Input parameters for the Fe-Ni compound Fe5.83Ni1.17: ML-estimated elastic constant C11 = 180 GPa